a-HfSiO4 with a largely disordered In3Ca overlayer, with 7 interfacial O atoms per nm² by ML-DFT-r2SCAN (remark: a learned potential made the glass) -> W_sep (unrelaxed) 2.30 J/m^2